Estimates, from a fitted model

Columns: ML-estimated melting point [K]; ML-estimated thermal expansion coefficient [10⁻⁶/K]
LiMgCl3 760, 30.3
Ca2Pt17 2000, 9.3
Cs3KGaI4Br3 730, 38.7
Gd0.4Ho0.6S1.01O0.015 2400, 12.6
ClBr 220, 50.4
PrEuO3 2400, 9.0
Ba3Pt2 1200, 17.8
PCl5 250, 33.6